crystal, method, remark, formation energy E_f [eV/atom]
"a-Zr–O–N (36.9 at.% Zr, 41.6 at.% O and 21.5 at.% N)", ML-r2SCAN+rVV10, a learned potential made the glass, -2.94
amorphous As67Al33 oxynitride with 14% N, ML-r2SCAN+rVV10, a learned potential made the glass, -1.91
amorphous B96Si4 oxide, ML-r2SCAN+rVV10, a learned potential made the glass, -2.57
amorphous S62Ti22Nb16 oxide, ML-r2SCAN+rVV10, a learned potential made the glass, -2.21
amorphous Al61Mg39 oxide, ML-r2SCAN+rVV10, a learned potential made the glass, -3.13
"a-Hf–In–O (30.2 at.% Hf, 3.7 at.% In and 66 at.% O)", ML-r2SCAN+rVV10, a learned potential made the glass, -3.55
amorphous Zr85Pb15 oxide, ML-r2SCAN+rVV10, a learned potential made the glass, -3.41
amorphous Ta89Te11 oxynitride with 64% N, ML-r2SCAN+rVV10, a learned potential made the glass, -1.82
a-SiC3.45N0.55 (3.019 g/cc), ML-r2SCAN+rVV10, a learned potential made the glass, 0.31
"a-Si–La–Al–O–N (25.3 at.% Si, 10.6 at.% La, 6.3 at.% Al, 21.4 at.% O and 36.4 at.% N)", ML-r2SCAN+rVV10, a learned potential made the glass, -2.01
amorphous Si73N27 at 2.671 g/cm³, ML-r2SCAN+rVV10, a learned potential made the glass, -0.30
"a-Hf–Si–O–N (26.4 at.% Hf, 8.8 at.% Si, 53.8 at.% O and 11 at.% N)", ML-r2SCAN+rVV10, a learned potential made the glass, -3.16
a-SnGeAsTe (atomic ratio Sn:Ge:As:Te = 16:9:28:47), ML-r2SCAN+rVV10, a learned potential made the glass, 0.02
a-GeTeSe (atomic ratio Ge:Te:Se = 11:12:77), ML-r2SCAN+rVV10, a learned potential made the glass, 0.00
"a-TaCNH (atomic ratio Ta:C:N:H = 17:47:16:20, 2.224 g/cc)", ML-r2SCAN+rVV10, a learned potential made the glass, -0.19
"a-Al–Y–Hf–O–N (30.4 at.% Al, 5.6 at.% Y, 4 at.% Hf, 55.8 at.% O and 4.2 at.% N)", ML-r2SCAN+rVV10, a learned potential made the glass, -3.22